# Surrogate-model predictions for materials that may not exist (not calculations)

Within ML-DFT (r2SCAN), Mo on AlN(10-10) is found to have an energy per unit interface area of 2.88 J m-2.
Within ML-DFT (r2SCAN), Ti2Pd3 on a GaAs(100) substrate is found to have an energy per unit interface area of 0.45 J m-2.
Within ML-DFT (r2SCAN), PtSn2 on O-terminated diamond(110) is found to have an energy per unit interface area of 1.41 J m-2.
NbSi2 on a ZnO(10-10) substrate was studied in ML-DFT (r2SCAN), where its energy per unit interface area equals 1.26 J m-2.
Within ML-DFT (r2SCAN), Zr3Au on c-BN(110) is found to have an energy per unit interface area of 2.52 J m-2.
Within ML-DFT (r2SCAN), α-FeSi2 on a 3C-SiC(100) substrate is found to have an energy per unit interface area of 2.02 J m-2.
Within ML-DFT (r2SCAN), TaPd3 on a c-BN(110) substrate is found to have an energy per unit interface area of 3.85 J m-2.
PdSb on a c-BN(001) substrate was studied in ML-DFT (r2SCAN), where its energy per unit interface area equals 4.96 J m-2.
Within ML-DFT (r2SCAN), Zr5Si3 on an InAlP2(001) substrate is found to have an energy per unit interface area of -0.16 J m-2.
LaSi on a GaN(000-1) substrate was studied in ML-DFT (r2SCAN), where its energy per unit interface area equals 0.44 J m-2.
Within ML-DFT (r2SCAN), ScGa on an InAs(110) substrate is found to have an energy per unit interface area of -0.57 J m-2.
Within ML-DFT (r2SCAN), α-FeSi2 on an InP(110) substrate is found to have an energy per unit interface area of 1.75 J m-2.
YIr2 on a Si(100) substrate, with segregated B was studied in ML-DFT (r2SCAN), where its energy per unit interface area equals 0.04 J m-2.
Within ML-DFT (r2SCAN), Mg on a CdS(000-1) substrate is found to have an energy per unit interface area of -1.81 J m-2.
Within ML-DFT (r2SCAN), ZrC on InP(001) is found to have an energy per unit interface area of 0.15 J m-2.
Ni5Ga3 on an InAs(110) substrate was studied in ML-DFT (r2SCAN), where its energy per unit interface area equals 1.00 J m-2.